Learned estimates of DFT results for known or invented materials:

* cubic K2TiBr6 [Fm-3m]: ML-r2SCAN+rVV10 mean electron mass 2.2 electron masses
* amorphous 95.4SiO₂·3TiO₂·1.5Sc₂O₃: ML-r²SCAN (remark: a learned potential made the glass) estimated gap with tail states 4.4 eV
* rhombohedral B6O [R-3m], substitutional Cl impurity at the O site: ML-HSE06 (remark: further charges may be stable) transition level above valence band (+1/0) 2.6 eV
* amorphous silicon-antimony-tellurium (18 at.% Si, 29 at.% Sb and 53 at.% Te): ML-r2SCAN+D3 (remark: a learned potential made the glass) formation energy 0.0 eV/atom
* Cu2Hg3Pt4Au2 [I4/mmm]: ML-r²SCAN shear modulus 29 GPa
* amorphous Si9Ga6Se61Te24: ML-HSE06 (remark: a learned potential made the glass) estimated gap without tail states 1.7 eV
* Ba(110)/Zr-terminated SrZrO3(010) (orthorhombic perovskite type) stack: ML-r2SCAN+rVV10 with HSE06 band edges electron barrier 0.3 eV
* monoclinic IrP3O9 [Cc], at 300 K: ML-r2SCAN+rVV10 isotopically pure lattice thermal conductivity 3 W/(m K)
* monoclinic Fr2Be2O3 [P21/c]: ML-HSE06 estimated band gap 4.2 eV
* hexagonal ordered Ba2.5Ca2.5Pa4O15 [P63/mmc]: ML-r²SCAN bulk modulus 117 GPa
* film of Zn(0001) on Zr3GeO8(001): ML-r2SCAN+rVV10 with HSE06 band edges (remark: this method failed a lab check) electron barrier 0.9 eV
* SrCu2P2 [I4/mmm]: ML-r2SCAN+rVV10 plasma frequency 3.6 eV
* rhombohedral ordered RbMg0.5Cd0.5Cl3 [R-3m]: ML-r2SCAN+rVV10 bulk modulus 30 GPa
* Ca in hcp Co at 650 K: ML-r²SCAN free energy of segregation to grain boundaries -1.4 eV
* monoclinic Ba2Ag3O6Br [P21/m], (001)-oriented surface, from the bulk band edges: ML-r²SCAN ionization potential 5.4 eV
* a-B19.9Hf15.3Ti3.1O52.5N9.3: ML-r2SCAN+rVV10 (remark: a learned potential made the glass) density 5.7 g/cm³
* triclinic CoIn2Se4 [P-1]: ML-HSE06 estimated band gap 1.6 eV
* trigonal N14H20O2S [P3]: ML-HSE06 estimated band gap 5.7 eV
* orthorhombic Li3AtCl2 [Imm2], (100)-oriented surface: an ML model of the study of adsorption in HSE06 (starting from r2SCAN+rVV10's structures) adsorption energy of H by HSE06 1.8 eV
* amorphous Sc79As15Ti6 oxide: an ML model of a learned potential density 3.9 g/cm³
* Ag(Zn) alloy at 900 K: ML-r²SCAN free energy of segregation to grain boundaries -0.1 eV
* InxAl1−xSb (x = 0.8125)/InxAl1−xAs (x = 0.375) heterojunction (substrate: GaSb(001)): ML-HSE06 + SOC (remark: this method failed a lab check) hole barrier from the first layer into the second 0.9 eV
* monoclinic SrCuScS3 [C2/m]: ML-r2SCAN+rVV10 energy of formation -1.8 eV per atom
* orthorhombic Ca4Al [Ibam], interchange of one Ca atom and one Al atom, charge: 0: ML-r²SCAN energy to exchange two nearby atoms 1.2 eV
* triclinic Zr2Nb4V6Fe [P-1]: ML-r²SCAN plasma frequency 2.4 eV
* monoclinic Ca2AmO3Cl [Pm]: ML-HSE06 energy of formation -3.0 eV per atom
* tetragonal Ta4NiPt [P4/mcc], (310)-oriented surface: ML-RPBE adsorption energy of O by RPBE -2.6 eV
* monoclinic Ag2MgGeTe2Se2 [C2]: ML-HSE06+D3 estimated band gap 1.2 eV
* Sn(110)/Pr(0001) stack: ML-r2SCAN+rVV10 (remark: this method failed a lab check) work of separation 2.3 J/m²
* β-Al0.25In0.5Ga1.25O3/β-AlGaO3 heterojunction (substrate: β-Ga2O3(001)): an ML model of a dielectric-dependent hybrid + SOC (remark: this method failed a lab check) hole barrier from the first layer into the second 0.3 eV
* amorphous silicon-oxygen (91 at.% Si and 9 at.% O, 2.376 g/cm3): ML-r²SCAN (remark: a learned potential made the glass) static dielectric constant 16
* amorphous germanium-antimony-tellurium-selenium (31 at.% Ge, 10 at.% Sb, 31 at.% Te and 28 at.% Se): ML-r2SCAN+rVV10 (remark: a learned potential made the glass) formation energy -0.1 eV/atom